These calculated values have been blurred a little, so none is exact

With approximate HSE06, we obtain for a Ga-for-Al substitution paired with a native N interstitial in 2H-AlN an Eb (energy released on pairing) for (Ga(Al)-N(i))^+3 formed from Ga(Al)^0 + N(i)^+3 of 0.44 eV. With approximate HSE06, we obtain for a Ga-for-Al substitution paired with a native O interstitial in corundum (Al2O3) (remark: the host may rearrange around Ga_Al–O_i(+2)) an Eb (energy released on pairing) for (Ga(Al)-O(i))^+2 formed from Ga(Al)^+1 + O(i)^+1 of 0.12 eV.